Machine-learning estimates, not calculations

We ran ML-predicted r2SCAN+rVV10 on P63/mmc Re(10-10) on P63/mmc Ti(10-10) and found that its separation work is 5.3 J m⁻².